Within ML-r2SCAN, YPt2Al2Si (space group Cmmm, orthorhombic) is found to have a ρ(300 K) of 16.9 uOhm cm.